Machine-learning estimates for known or invented materials (not first-principles results):

According to ML-DFT (r2SCAN), Si₀.₄₆B₀.₃₇Ti₀.₁₇O₁.₂₇₅N₀.₃₆ glass (remark: a learned potential made the glass) has a static dielectric constant of 6.15.
At the ML-hybrid DFT (HSE06) level, monoclinic HoInO₃ [P2/c] shows a static permittivity of 14.5.
According to ML-DFT (r2SCAN), cubic CuCo₄AlSe₈ [F4̄3m] has a mean lattice thermal conductivity with one isotope of each element at 300 K by the Boltzmann equation in r2SCAN of 13.2 W/(m K).
According to ML-r²SCAN+rVV10, tetragonal Nb₅Te₄ (110) on a cubic V₃Ge (110) substrate, lattice match 3 (remark: this method failed a lab check) has a work of separation of 2.60 J/m².